Values estimated by a neural network for real and hypothetical materials

We ran ML-r2SCAN+rVV10 with HSE06 band edges on BaTiO3 (11-20) (R3m) grown on B6O (0001) (R-3m) and found that its valence band step from B6O to BaTiO3 is -1.39 eV.